Estimates, from a fitted model

For each compound: ML-estimated bandgap [eV]; ML-estimated melting point T_m [K]; ML-estimated total thermal conductivity [W/(m K)]; ML-estimated Debye temperature [K]
Al0.8In0.2As0.556Sb0.444: 1.54 1304 6.3 300
BaLi2SiSe4: 3.21 1306 1.4 230
Cs2CuI3Br: 1.84 648 0.42 99
Ta2Tl2SiSe6: 0.66 1217 1.9 150
GeS3: 2.74 666 3.4 220
Sr2GeS4: 3.11 1500 1.3 260
Ba2SmIn0.87Al0.13Te5: 1.35 1357 0.56 170
iron rhodium tungsten oxide (FeRhWO6): 1.30 1632 6.1 470
MoSe0.7S1.3: 1.80 1503 37 290
Cs3Sb1.57Bi0.43Cl9: 2.83 890 0.32 150
cubic zinc cadmium indium selenide (Zn0.98Cd0.02In2Se4) (Fd-3m, No. 227): 1.56 1264 2.3 220
GaSe0.95Te0.05: 2.02 1225 10 210
Be4SiSe6: 3.24 1548 6.6 350
YMnSbS: 0.74 1547 2.7 250
K1.84Na0.16Hg3Sn2S8: 2.46 867 0.59 160
TbAl2BrO4: 6.00 1894 4.0 460
Rb3Cu20S13: 1.32 1158 0.8 250
B2GaTe3: 1.68 1011 9 220
CsFe2Cl1.8Br3.2: 3.03 786 0.8 150
V3Bi(SrO4)3: 2.64 1507 1.5 340
Rb3Na(SeO4)2: 5.30 990 1.2 260
Cu1.5Ag0.5CdIn2Se5: 1.12 1132 1.5 200
P-3m1 HfTe1.2Se0.8: 0.48 1648 2.8 180
strontium zinc indium antimonide (SrZn1.92In0.08Sb2): 0.22 1198 1.7 210
potassium thulium zinc telluride (KTmZnTe3): 1.74 1336 1.0 160
cesium cadmium lead iodide (CsCdPbI5): 2.52 713 0.28 98
CuC0.99Zr0.01SNCl0.04: 3.78 760 2.4 260
aluminum gallium nitride (Al0.45Ga0.55N): 4.42 2324 41 730
Na5GeSb3: 0.86 877 1.1 200
samarium cesium tin selenide (SmCsSnSe4): 1.97 1221 0.69 150
cubic bismuth praseodymium iridium sulfide (Bi0.5Pr0.5IrS) (P2_13, No. 198): 0.59 1728 2.6 250
I4/mmm Sr2ZnCu2(CrO)2: 0.94 1394 2.2 300